Output of a DFT surrogate for known or invented materials (not calculations).

Ba₂Cu₂C₃ in P3̄m1; ML-r2SCAN; D_calc 4.9 g/cm3
Mg₃Pt₄Al in P4/mmm; ML-r2SCAN; D_calc 12 g/cm3
Tl3Cu2Br6 in Pmn21; ML-r2SCAN; D_calc 6.0 g/cm3
BaGa5P2PdPt3 in I4122; ML-r2SCAN; D_calc 9 g/cm3